* Rb₃Se₃Ti in C2/m: ML-DFT-HSE06 high-frequency relative permittivity 3.85
* interface of InGaAs (In content 56.25%) with In₀.₁₂₅Al₀.₀₆₂₅Ga₀.₈₁₂₅As₀.₅Sb₀.₅, coherently strained to (110)-oriented InP: ML-HSE06 with spin–orbit coupling (remark: this method failed a lab check) conduction-band edge of In₀.₁₂₅Al₀.₀₆₂₅Ga₀.₈₁₂₅As₀.₅Sb₀.₅ above that of In₀.₅₆₂₅Ga₀.₄₃₇₅As 0.50 eV
* MgO2 in P21/c: ML-DFT-r2SCAN estimated band gap Eg 4.07 eV
* Ga₄N₅Rh in P4̄m2, (100) surface: ML-DFT-r2SCAN γ_surf 1.66 J/m2
* CaP₂Zn₂ in P3̄m1, (011̄1) surface, from the bulk band edges: ML-DFT-HSE06 ionisation energy 4.18 eV
* Cd₁₆OS₇Te₈ in I4̄: ML-HSEsol estimated band gap Eg 1.19 eV
* AlFe₂GeMn₂Ni₂ in Pmmm, (112) surface: ML-RPBE C adsorption energy (RPBE) 1.81 eV
* Ti6Nb7Cu3N10 in P63/mmc: ML-DFT-r2SCAN αV/3 at 300 K 7.2 ppm/K
* Ge₃MnV₁₂ in Pmmm, (001) surface: ML-DFT-r2SCAN γ_surf 2.43 J/m2
* AlCd₂KTe₄ in Pmn2₁, (010) surface, from the bulk band edges: ML-r2SCAN+rVV10 ionisation energy 4.95 eV
* WCo/ZrO₂: ML-DFT-r2SCAN (remark: a learned potential made the glass) work of separation W_sep without relaxation 2.94 J/m2
* Re3Ti on amorphous SiO2: ML-DFT-r2SCAN (remark: a learned potential made the glass) work of separation W_sep without relaxation 2.28 J/m2
* RuS₃₂Sn₇W₈ in C2: ML-DFT-r2SCAN E_form -0.60 eV per atom
* Ca₃Se₄Zn in P4̄3m, neutral v(Ca) defect, Ca-rich: ML-r2SCAN+rVV10 formation energy E_f 6.25 eV
* Ba0.5Ca0.5ZrO3/La0.5Bi0.5In0.5Y0.5O3 on Ba0.5Sr0.5Zr0.75Sn0.25O3(001): an ML model of a dielectric-dependent hybrid with spin–orbit coupling (remark: this method failed a lab check) valence-band edge of Ba₀.₅Ca₀.₅ZrO₃ above that of La₀.₅Bi₀.₅In₀.₅Y₀.₅O₃ -1.14 eV
* Al₁₀GaNaS₂₄Zn₈ in P1: ML-DFT-HSE06 estimated band gap Eg 3.39 eV
* GaP3N6 in Pna21, P migration by the vacancy mechanism, charge: 2, path: the easiest: ML-HSE06 on a learned potential's paths migration barrier 2.46 eV
* GaIrV₆ in Pm3̄, iridium interstitial migration, path: the easiest: ML-r2SCAN on a learned potential's paths migration barrier 1.00 eV
* MgV10Bi3P4O30 in P-31c: ML-DFT-r2SCAN (remark: without LO-TO splitting) highest phonon wavenumber at q = 0 (without LO–TO splitting) 1076 cm⁻¹
* AlGaN₂(100) (Pmc2₁) [wurtzite (11-20)] with a Co₂FeAl(111) (Fm3̄m) overlayer: ML-r2SCAN+rVV10 with HSE06 band edges (remark: this method failed a lab check) n-type barrier height 2.01 eV
* Ba₂Ga₃Si in Cc: ML-DFT-r2SCAN E_form -0.54 eV per atom
* Cu₄Ge₆O₁₅Se₄Sr₈ in C2/m: ML-DFT-HSE06 estimated band gap Eg 1.72 eV
* amorphous Al62Ta21Ca17 oxide: ML-DFT-r2SCAN (remark: a learned potential made the glass) static relative permittivity 11.2
* Ba2HfTiAl2B2O12 in I-42d, (100) surface, from the bulk band edges: ML-DFT-HSE06 ionisation energy 7.28 eV
* N₂Ta₂Zr₃ in R3̄m, (0001) surface: ML-DFT-r2SCAN γ_surf 2.20 J/m2
* Co₂IrLa₆ in P3̄1m: ML-r2SCAN+rVV10 modulus of rigidity 9.8 GPa
* Zn2InAl2 in I4/mmm, (116) surface: ML-RPBE H adsorption energy (RPBE) 0.15 eV
* glassy B₂O₃-MgO-GeO₂ (29.9 mol% MgO and 20.9 mol% GeO₂, balance B₂O₃): ML-r2SCAN+rVV10 (remark: a learned potential made the glass) density 2.54 g/cm^3
* BaMg₂P₂ in P3̄m1, O(P) defect: ML-r2SCAN+rVV10 with HSE06 band edges (remark: further charges may be stable) (0/+1) CTL above the VBM 1.68 eV
* glassy Al₂O₃-SiO₂-CaO (34.1 mol% SiO₂ and 10.9 mol% CaO, balance Al₂O₃): ML-r2SCAN+rVV10 (remark: a learned potential made the glass) density 2.92 g/cm^3
* C₆S₂TeV₆ in C2/m: ML-r2SCAN+rVV10 bulk modulus B0 90 GPa
* LiMg2(ON2)Br3 in Fd-3m: ML-r2SCAN and HSE06 static εr 8.7